Estimated by a model fitted to DFT

According to estimated r2SCAN+rVV10, Pb(111) on IrO2(100) (rutile structure) (remark: this method has passed no lab check, and failed one on pairs that react) has a work of separation of 1.81 J/m².